Estimates for ideal, clean interfaces

surrogate r2SCAN+rVV10 gives P63/mmc Zr(0001) on P4/mmm MnPt(110) a W$_{sep}$ of 4.25 J m⁻². surrogate r2SCAN+rVV10 gives Fm-3m Ir(111) on Pm-3m LaPd3(100) a W$_{sep}$ of 3.6 J m⁻². surrogate r2SCAN+rVV10 gives Nb$_2$AlC(0001) (P6$_3$/mmc) grown on PbTiO$_3$(100) (Pm-3m) (remark: this method failed a lab check: work of separation) a W$_{sep}$ of 3.27 J m⁻². surrogate r2SCAN+rVV10 predicts that Os(10-10) (P6$_3$/mmc) grown on Sr$_2$ZnN$_2$(110) (I4/mmm) (remark: this method failed a lab check: work of separation) has a W$_{sep}$ of 2.14 J m⁻². surrogate r2SCAN+rVV10 gives Th(111) (Fm-3m) grown on LiGa(110) (Fd-3m) a W$_{sep}$ of 1.79 J m⁻². surrogate r2SCAN+rVV10 predicts that Ga$_2$O$_3$(0001) (R-3c) grown on Na$_3$As(10-10) (P6$_3$/mmc) has a W$_{sep}$ of 1.83 J m⁻². surrogate r2SCAN+rVV10 predicts that HfB$_{12}$(110) (Fm-3m) grown on NaAlF$_4$(010) (Cmcm) (remark: this method failed a lab check: work of separation) has a W$_{sep}$ of 0.91 J m⁻². surrogate r2SCAN+rVV10 predicts that Sc$_2$O$_2$S(0001) (P6$_3$/mmc) grown on Pb$_3$O$_4$(110) (Pbam) has a W$_{sep}$ of 0.54 J m⁻². surrogate r2SCAN+rVV10 predicts that FeSi(110) (P2$_1$3) grown on BiOI(001) (P4/nmm) has a W$_{sep}$ of 0.32 J m⁻². surrogate r2SCAN+rVV10 predicts that NiSb$_2$(010) (Pnnm) grown on BaSb$_2$O$_6$(10-11) (P-31m) (remark: this method failed a lab check: work of separation) has a W$_{sep}$ of 0.66 J m⁻². surrogate r2SCAN+rVV10 predicts that CaGa$_2$As$_2$(10-14) (R-3m) grown on AgScSe$_2$(10-12) (P-3m1) has a W$_{sep}$ of 1.12 J m⁻². surrogate r2SCAN+rVV10 gives P4/nmm LaOF(001) on I4/mmm Ba2ZnN2(001) a W$_{sep}$ of 0.96 J m⁻². surrogate r2SCAN+rVV10 predicts that Ge(100) (Fd-3m) grown on ZnGa$_2$O$_4$(100) (Fd-3m) has a W$_{sep}$ of 1.54 J m⁻². surrogate r2SCAN+rVV10 gives Ni$_3$C(01-12) (R-3c) grown on Sn(110) (I4$_1$/amd) a W$_{sep}$ of 3.09 J m⁻². surrogate r2SCAN+rVV10 predicts that MgTe$_2$(110) (Pa-3) grown on ZnSnP$_2$(110) (I-42d) has a W$_{sep}$ of 0.85 J m⁻². surrogate r2SCAN+rVV10 gives TiSi$_2$(001) (Cmcm) grown on AgInS$_2$(110) (I-42d) (remark: this method failed a lab check: work of separation) a W$_{sep}$ of 1.36 J m⁻². surrogate r2SCAN+rVV10 gives Cu(110) (Fm-3m) grown on Ti$_2$C(100) (Fd-3m) a W$_{sep}$ of 3.23 J m⁻². surrogate r2SCAN+rVV10 gives a film of CoAl(110) on Mo-ended rhombohedral MoB2-structured MoB$_2$(0001) (remark: this method has passed no lab check, and failed one on pairs that react) a W$_{sep}$ of 4.57 J m⁻². surrogate r2SCAN+rVV10 predicts that MgB$_2$(10-11) (P6/mmm) grown on CuAlO$_2$(11-20) (R-3m) (remark: this method failed a lab check: work of separation) has a W$_{sep}$ of 1.26 J m⁻². surrogate r2SCAN+rVV10 predicts that YZn(110) (Pm-3m) grown on Ta$_4$N$_5$(001) (I4/m) has a W$_{sep}$ of 2.51 J m⁻². surrogate r2SCAN+rVV10 predicts that C(0001) (P6$_3$/mmc) grown on OsAs$_2$(010) (Pnnm) (remark: this method failed a lab check: work of separation) has a W$_{sep}$ of 0.38 J m⁻². surrogate r2SCAN+rVV10 predicts that Gd$_2$BiO$_2$(101) (I4/mmm) grown on Zr(10-11) (P6$_3$/mmc) has a W$_{sep}$ of 2.43 J m⁻². surrogate r2SCAN+rVV10 predicts that R-3m Sr2NI(0001) on C2/m Y2Si2O7(110) has a W$_{sep}$ of 0.26 J m⁻². surrogate r2SCAN+rVV10 gives TbZn(111) (Pm-3m) grown on C(111) (Fd-3m) (remark: this method failed a lab check: work of separation) a W$_{sep}$ of 4.49 J m⁻².